A fitted model's guesses:

Crystal & Symmetry & Theory & Elastic constant (C13) [GPa] \\
\hline
Au$_{3}$PtLa$_{4}$ & Pmm2 & ML-r2SCAN & 60 \\
ReMnSr$_{2}$O$_{6}$ & P2$_{1}$/c & ML-r²SCAN+U & 97 \\
Ca2Pt5Sn2 & P4/mmm & ML-r2SCAN & 98 \\
GePd$_{4}$In$_{5}$ & P4/mmm & ML-r2SCAN & 100 \\
TbHf3Ti4NbC4 & C2/m & ML-r2SCAN & 70 \\
Zr$_{5}$C$_{4}$Cu & R$\bar{3}$m & ML-r2SCAN & 103 \\
MgBe$_{3}$V$_{5}$ & P6$_{3}$/mcm & ML-r2SCAN & 58 \\
AlGaPd$_{4}$La$_{2}$ & Cm & ML-r2SCAN & 69 \\
Hg$_{4}$Ca$_{4}$SO$_{7}$ & Cmcm & ML-r2SCAN & 46 \\
Hf10Nb3V5 & P63/mmc & ML-r2SCAN & 90 \\
Hg3MoF9 & Cc & ML-r²SCAN+U & 24 \\
Ba2Au6As5 & I4/mmm & ML-r2SCAN & 59 \\
Ti$_{3}$Zn$_{6}$Gd$_{2}$ & P$\bar{6}$2m & ML-r2SCAN & 55 \\
MgSc3InGaIr3 & Cmmm & ML-r2SCAN & 100 \\
Zr4TaGe3BiO18 & P312 & ML-r2SCAN & 139 \\
ZnAgPdCa$_{3}$Y$_{3}$ & P$\bar{6}$ & ML-r2SCAN & 36 \\
Tb2NiSi (terbium nickel silicide) & Amm2 & ML-r2SCAN & 61 \\
AlAuSn & P-4 & ML-r2SCAN & 70 \\
GaTaTiC & P6$_{3}$mc & ML-r2SCAN & 114 \\
Re$_{2}$Pt & P6$_{3}$/mmc & ML-r2SCAN & 207 \\
LiBO2 & P-4m2 & ML-r2SCAN & 95 \\
In$_{22}$Mo$_{5}$ & R$\bar{3}$ & ML-r2SCAN & 44 \\
ordered PdGe$_{0.25}$Si$_{0.75}$ & Pm & ML-r2SCAN & 112 \\
W$_{3}$MoCu$_{2}$Zn$_{2}$O$_{16}$ & P$\bar{1}$ & ML-r²SCAN+U & 73 \\